ML estimates for real and hypothetical materials (not simulated directly):

ZnSnGeTeO7 (space group P21/c)
functional: ML-r2SCAN
cohesive energy per atom: 4.39 eV per atom